{"formula": "Hg0.625Zn0.375Se0.0625Te0.9375/InSb on CdS0.375Te0.625(110)", "xc": "ML-HSE06 + SOC", "remark": "this method failed a lab check", "electron barrier from the first layer into the second [eV]": 0.31}
{"formula": "monoclinic ZrTmKSe₄", "sg": "No. 13", "case": "hydrogen interstitial defect", "xc": "ML-HSE", "remark": "further charges may be stable; 4f levels left out", "transition level above valence band (+1/0) [eV]": 1.50}